Calculated results with some random noise added

According to approximate HSE, N on O's site next to S on O's site in monoclinic HfO2 (space group P21/c) (remark: the host may rearrange around N_O–S_O(+3); a level of N_O–S_O may be missing) has an E(3+/1+) - E<sub>VBM</sub> of 2.17 eV.